Output of a DFT surrogate for possibly hypothetical materials (not first-principles results):

[ML-r2SCAN+rVV10] hexagonal Cs₂Sr₃Bi₃ [P6₃/mcm, No. 193]: predicted band gap = 0.00 eV
[ML-r2SCAN+U] Ba3Ca4CoF16 [Pnma]: predicted band gap = 4.31 eV